Approximate values from a learned model for possibly hypothetical materials (not simulated directly).

Formula, Method, Remark, φBn [eV]
Si (111) contacted by ScRh3, ML-r²SCAN with HSE06 band edges, this method failed a lab check, 0.55
CdS (10-10) contacted by Nb3Rh, ML-r²SCAN with HSE06 band edges, this method failed a lab check, 0.07
CaGe2 on β-Ga2O3(-201), ML-r²SCAN with HSE06 band edges, this method failed a lab check, -0.08
ZnO (000-1) contacted by V5Si3, ML-r²SCAN with HSE06 band edges, this method failed a lab check, 0.04